- Ag6PTe5Br (R3c): ML-r²SCAN m_h 0.74 m_0